Estimates from a network trained on simulations for known or invented materials (not first-principles results):

Crystal	Space group	Case	Functional	Remark	Result
orthorhombic ScAmO3	#62	-	ML-r2SCAN	without LO-TO splitting	highest Γ-point phonon frequency 627 cm^-1
monoclinic ordered Sr1.5Ca0.5CuSiRh	#10	-	ML-r2SCAN	-	plasma frequency 2.94 eV
orthorhombic Ba6Mg2In	#69	-	ML-r2SCAN	-	estimated bandgap 0.00 eV
Zn16TcSi15O48	P1	-	ML-r2SCAN	-	estimated bandgap 1.72 eV
amorphous SiO2–MgO (82 mol% SiO2, 18 mol% MgO)	-	-	ML-r2SCAN	a learned potential made the glass	energy of formation per atom -2.90 eV/atom
largely disordered YNb/amorphous HfO2	-	-	ML-r2SCAN	a learned potential made the glass; this method failed a lab check	effective work function (EWF) 3.38 eV
amorphous In31Te21Se48 (at.%)	-	-	ML-r²SCAN+rVV10	a learned potential made the glass	ΔE_form -0.40 eV/atom
triclinic C9H10N2S2	#2	300 K	ML-r2SCAN	-	isotopically pure κph 1.51 W/mK
orthorhombic Sr2GaSn	#38	-	ML-r2SCAN	-	estimated bandgap 0.00 eV
rhombohedral CaZnS2	#160	neutral S vacancy defect, in the sulfur-rich limit	ML-r2SCAN	-	formation energy 3.62 eV
KPaSc2O6	Pmn21	-	ML-PBE0	-	estimated bandgap 5.99 eV
Nd2O2Se(0001)/Si(111) junction, fit 3	-	-	ML-r²SCAN+rVV10	this method failed a lab check	separation work 1.53 J/m²
InGe3N5	Cc	(11-2) surface	ML-r²SCAN+rVV10	-	surface formation energy 1.90 J/m²
trigonal Mo3Te4S2	#156	-	ML-r²SCAN+rVV10	-	K0 43.2 GPa
Cu2O(110) grown on ThCu2P2(0001)	-	-	ML-r²SCAN+rVV10 with HSE06 band edges	-	barrier height for holes going from Cu2O to ThCu2P2 -0.48 eV
β-Al0.5In0.25Ga1.25O3/β-(Al0.75Ga0.25)2O3 heterojunction grown on β-Ga2O3(010)	-	-	an ML model of a dielectric-dependent hybrid+SOC	this method failed a lab check	barrier height for holes going from β-Al0.5In0.25Ga1.25O3 to β-Al1.5Ga0.5O3 0.23 eV
orthorhombic Ru2Ag3Pd	#40	-	ML-r2SCAN	-	formation enthalpy 0.14 eV/atom
GdB6/O-terminated diamond(111) interface	-	-	ML-r2SCAN	-	interfacial energy σ -6.66 J/m²
tetragonal ZnAlInO4	#91	-	ML-r²SCAN, quasi-harmonic to first order	-	r2SCAN-calculated average linear thermal expansivity at T = 300 K 6.3 ppm/K
amorphous (WO3)0.743(SnO2)0.209(Al2O3)0.047	-	-	ML-r²SCAN+rVV10	a learned potential made the glass	gravimetric density 5.48 g/cm³
V2AlC/α-Ga2O3(11-20) interface	-	-	ML-r²SCAN with HSE06 band edges	this method failed a lab check	barrier height ΦBn 0.17 eV
orthorhombic Ba3LiCu9S8 (1 0 0) surface	#38	-	ML-r²SCAN+D4	-	IP 3.38 eV
P63/mmc MoSe2(0001) on P-3m1 HfSe2(0001)	-	-	ML-r²SCAN+rVV10	this method failed a lab check	separation work 0.30 J/m²
YMgAuO3	C2/m	at 300 K	ML-r2SCAN	-	isotopically pure κph 7.1 W/mK